# Machine-learning estimates for materials that may not exist

Crystal & Symmetry & Case & Theory & Remark & Result \\
\hline
TiS$_2$ (titanium disulfide) & C2, no. 5 & T/K = 300 & ML-r2SCAN+rVV10 & - & isotopically pure lattice thermal conductivity 6.3 W/m-K \\
amorphous Ni$_{62}$P$_{30}$Cu$_8$ alloy & - & - & ML-r²SCAN & a learned potential made the glass & energy of formation -0.35 eV atom⁻¹ \\
Fm-3m BaF2(110) on Fm-3m TiN(100) & - & - & ML-r2SCAN+rVV10 & this method failed a lab check & work of separation (WoS) 0.68 J m⁻² \\
GdHfTaO$_6$ & Pc, no. 7 & - & ML-HSE06 & without LO-TO splitting & highest optical phonon frequency at Γ 841 cm-1 \\
Tb2Zr2O7 & Fd-3m & - & ML-r²SCAN & - & effective hole mass 1.38 mₑ \\
HfTi3Si4 & Pm & - & ML-r²SCAN & - & Drude plasma energy ħΩ_p 2.39 eV \\
Ti$_2$Ta$_2$InC$_3$ & P6$_3$/mmc, no. 194 & neutral carbon-site vacancy, μ_C at the C-rich limit & ML-r²SCAN & - & formation energy E$_f$ 2.00 eV \\
NaMoO2(PO4) & P21/c & - & ML-HSE06 & - & estimated band-gap energy 4.43 eV \\
Sr$_2$LaN$_2$ & P$\bar{3}$m1, no. 164 & (10$\bar{1}$3) facet & ML-r2SCAN+rVV10 & - & specific surface energy 0.59 J m⁻² \\
Na$_2$HgO$_2$(001)/SrZrN$_2$(10$\bar{1}$4) & - & - & ML-r2SCAN+rVV10 with HSE06 band edges & - & hole barrier from the film into the substrate -1.87 eV \\
amorphous 65.9HfO$_2$-25.9SrO-5.4P$_2$O$_5$-2.7Al$_2$O$_3$ (mol%) & - & - & ML-r2SCAN with HSE06's shift & a learned potential made the glass; this method failed a lab check & estimated Tauc-plot optical bandgap 5.67 eV \\
CoPtSi$_4$ & P4/mmm, no. 123 & - & ML-r²SCAN & - & incompressibility 183 GPa \\
HfHg$_5$Br$_5$ & P1, no. 1 & (101) facet & ML-r2SCAN+rVV10 & - & work function 4.74 eV \\
C2/m BiSe2(100) on R-3m Bi2Te2S(0001) & - & - & ML-r2SCAN+rVV10 with HSE06 band edges & - & hole barrier from the film into the substrate 0.00 eV \\
β-(Al$_{0.25}$Ga$_{0.75}$)$_2$O$_3$/β-Al$_{1.25}$In$_{0.25}$Ga$_{0.5}$O$_3$ heterojunction grown on β-AlIn$_{0.25}$Ga$_{0.75}$O$_3$($\bar{2}$01) & - & - & an ML model of a dielectric-dependent hybrid with spin–orbit coupling & this method failed a lab check & hole barrier from the first layer into the second layer 0.07 eV \\
Sr$_3$Se$_4$ & I$\bar{4}$3d, no. 220 & (110) facet & ML-RPBE & - & RPBE adsorption energy of H 0.44 eV \\